Output of a DFT surrogate for known or invented materials:

[ML-r2SCAN meta-GGA] LiNaH₆I₂N₂ (P1), temperature: 300: isotopically pure average lattice thermal conductivity at room temperature (r2SCAN, BTE) = 0.90 W/(m·K)
[ML-r2SCAN meta-GGA] KYZn2Se4 (P-3m1), temperature: 300: isotopically pure average lattice thermal conductivity at room temperature (r2SCAN, BTE) = 3.5 W/(m·K)
[ML-r2SCAN meta-GGA] La4Ti3O12 (P-1), at 300 K: κ_lat without phonon-isotope scattering = 3.09 W/(m·K)
[ML-r²SCAN+rVV10] BeIn2GeN4 (P-1): isotopically pure average lattice thermal conductivity at room temperature (r2SCAN, BTE) = 22.3 W/(m·K)
[ML-r2SCAN meta-GGA] AlLa₆BN₄O₆ (P2₁), temperature: 300: isotopically pure average lattice thermal conductivity at room temperature (r2SCAN, BTE) = 1.89 W/(m·K)
[ML-r2SCAN meta-GGA] V₄Mg₃K₆Cs₁₂Ge₆O₃₄ (P4₂/mnm), T = 300 K: κ_lat without phonon-isotope scattering = 0.60 W/(m·K)
[ML-r2SCAN meta-GGA] AlSrSiN₃ (P2₁), T = 300 K: κ_lat without phonon-isotope scattering = 19.0 W/(m·K)
[ML-r2SCAN meta-GGA] BAlTeO₆ (P4₂nm), temperature: 300: isotopically pure average lattice thermal conductivity at room temperature (r2SCAN, BTE) = 29.5 W/(m·K)
[ML-r²SCAN+U] CrInBa₃O₆ (R-3c), T = 300 K: κ_lat without phonon-isotope scattering = 5.1 W/(m·K)
[ML-r²SCAN+U] Ba₃O₇Te₂ (P-1), T = 300 K: κ_lat without phonon-isotope scattering = 0.78 W/(m·K)
[ML-r²SCAN+rVV10] AsTe₂ (P2₁): isotopically pure average lattice thermal conductivity at room temperature (r2SCAN, BTE) = 0.83 W/(m·K)
[ML-r²SCAN+rVV10] AgInNa₂Te₃As₂ (P-1): isotopically pure average lattice thermal conductivity at room temperature (r2SCAN, BTE) = 0.44 W/(m·K)